Crystal, Space group, Functional, Result
SrCaPtO4, P-62m, "ML-HSE06, on the structure from r2SCAN", electronic dielectric constant 4.49
SrPbCl4, I41/amd, ML-r2SCAN and r2SCAN+rVV10, electronic dielectric constant 3.57
Ga2BaTe4, "P4/nbm, No. 125", ML-HSE, electronic dielectric constant 7.18
Tl5In3Te5Rh2O30, "P321, No. 150", ML-r²SCAN, electronic dielectric constant 5.91
Th2CuAgN2Te2, "P-1, No. 2", ML-r²SCAN, r2SCAN high-frequency relative permittivity 9.9
CsYZnTe3, Aem2, ML-r²SCAN, r2SCAN high-frequency relative permittivity 5.88
FrVOBr4, Pnma, ML-HSE, electronic dielectric constant 3.46
AgAlF6, "Cm, No. 8", ML-HSE, electronic dielectric constant 2.90